Surrogate-model predictions

Crystal, Symmetry, System, Method, "E_bind (Fermi energy at the conduction band edge, > 0 is attractive) [eV]"
4H-carborundum, P6_3mc, P-Sc pair (P_C–Sc_C), estimated HSE06, 0.33